Estimated by a model fitted to DFT

ML-predicted DFT-r2SCAN run on zincblende SeZn, F_i migration, +1 charge state finished: migration barrier = 1.24 eV
ML-predicted DFT-HSE06 run on zincblende GaSb, Br_i migration, +1 charge state finished: migration barrier = 1.14 eV